# Properties predicted by machine learning

- Pca21 Bi2MoO6(100) on I-42d CuInS2(110), fit 2: ML-r²SCAN+rVV10 with HSE06 band edges VBO (Bi₂MoO₆ relative to CuInS₂) -2.21 eV
- CsKCuPO4 (space group P212121): ML-r2SCAN electron effective mass 1.18 mₑ
- Fm-3m ScSe(100) on Pnna GeAsSe(001): ML-r²SCAN+rVV10 (remark: this method failed a lab check) work of separation 0.66 J/m^2
- La2 O4 (space group C2/m, monoclinic), C atom occupying an O lattice site: ML-HSE06 (remark: further charges may be stable) acceptor ionization energy (0/−) 3.66 eV
- Au1 Ga4 Pd1 Y2 (space group Amm2, orthorhombic): ML-r2SCAN E_f -0.81 eV/atom
- Ga1 La3 P1 (space group Pm-3m, cubic), (110)-oriented surface: ML-r2SCAN surface energy σ 0.85 J/m^2
- PrSmBS4 (space group I4/mmm): ML-r2SCAN (remark: 4f levels left out) estimated energy band gap 0.00 eV
- Cu2 P4 Sr3 (space group C2/m, monoclinic), (131)-oriented surface: ML-r2SCAN WF 3.40 eV